ML-r2SCAN gives intermetallic MnNb$_3$ZnCu$_7$ in P4$_2$/mnm a formation energy from the elements of 0.0 eV atom⁻¹.